Approximate values: calculated results with some random noise added.

System: Hf migration by the interstitial mechanism in ZrO2 (P21/c, monoclinic, charge +2); functional: approximate DFT-r2SCAN; activation barrier for migration along the (0 1 0) plane (upper bound): 2.76 eV.
At the approximate DFT-r2SCAN level, the dopant energy in bulk AlAs relative to bulk GaAs for Ge in place of Al or Ga at the interface of AlAs on GaAs(001) (1.56×10¹⁴ per cm²) is 0.07 eV.
The value we adopt for the approximate HSE06 + spin-orbit coupling valence band offset Ev(CdSe₀.₈₇₅Te₀.₁₂₅) − Ev(MgSe₀.₃₁₂₅Te₀.₆₈₇₅) of the interface of CdTe₀.₁₂₅Se₀.₈₇₅ with MgTe₀.₆₈₇₅Se₀.₃₁₂₅, pseudomorphic on CdSe₀.₆₂₅Te₀.₃₇₅(110) is about 0.41 eV.
For the Ba–N complex (Ba_Hf–N_O) in monoclinic hafnium(IV) oxide (No. 14), the metastable trap level Et − Ev (−2/−1) at the approximate DFT-r2SCAN level of theory is about 2.5 eV.
[approximate DFT-HSE06] The trap level Et − Ev (0/+1) for the Ca–F complex (Ca_Ga–Fᵢ) in hexagonal gallium mononitride (remark: Ca_Ga–F_i(+1) can rearrange into a lower defect; Ca_Ga–F_i(0) can rearrange into a lower defect; Ca_Ga–F_i can rearrange into a lower defect) is 0.38 eV.
Approximate DFT-r2SCAN predicts the migration barrier in all three dimensions for interstitial vanadium diffusion in bixbyite yttrium sesquioxide (q = +2, unpaired electrons: 3) to be 2.28 eV.
System: orthorhombic Sr₂Sn(100) covered by tetragonal CaMoO₄(001); functional: approximate r2SCAN+rVV10 with HSE06 band edges; valence band offset Ev(CaMoO₄) − Ev(Sr₂Sn): -4.49 eV.
For the interface of In₀.₅₆₂₅Al₀.₄₃₇₅As₀.₂₅P₀.₇₅ with In₀.₁₂₅Al₀.₈₇₅As₀.₈₇₅P₀.₁₂₅, pseudomorphic on InP(001), approximate HSE06 + spin-orbit coupling gives the conduction band offset Ec(In₀.₁₂₅Al₀.₈₇₅As₀.₈₇₅P₀.₁₂₅) − Ec(In₀.₅₆₂₅Al₀.₄₃₇₅As₀.₂₅P₀.₇₅) as about -0.1 eV.
As for Li on Al's site next to Zn on Al's site in wurtzite AlN (P63mc), the trap level Et − Ev (−3/−2) with approximate PBE0 comes out at about 3.03 eV.
In this work, the migration energy (Em) parallel to [0 0 1] for interstitial Mn diffusion in β-trisilicon tetranitride (q = +2, unpaired electrons: 5) at the approximate DFT-r2SCAN level is about 0.0 eV.
For the binding energy Eb for Ga_Zr[0] + Nb_Zr[+1] ⇌ (Ga_Zr-Nb_Zr)[+1] (energy cost of separating the pair) of the Ga–Nb complex (Ga_Zr–Nb_Zr) in baddeleyite (zirconium(IV) oxide), approximate DFT-HSE06 yields about 0.17 eV.
The binding energy Eb for Ge_Si[0] + Si_N[+2] ⇌ (Ge_Si-Si_N)[+2] (energy cost of separating the pair) obtained with approximate PBE0 for the Ge–Si complex (Ge_Si–Si_N) in beta-trisilicon tetranitride (remark: Ge_Si–Si_N can rearrange into a lower defect) is about 1.91 eV.
Note on interstitial Co diffusion in orthorhombic yttrium(III) fluoride (q = +3) (remark: At the highest saddle the closed shell isn't the lowest electronic state; If the spin changes on the way, to 4 unpaired electrons, the barrier in r2SCAN could be as low as 2.11 eV; If the spin changes on the way, to 4 unpaired electrons, the barrier in HSE06 could be as low as 1.87 eV; If the spin changes on the way, to 2 unpaired electrons, the barrier in r2SCAN in the smaller cell could be as low as 2.62 eV): migration energy (Em) parallel to [0 1 0] with approximate DFT-HSE06 is about 3.26 eV.
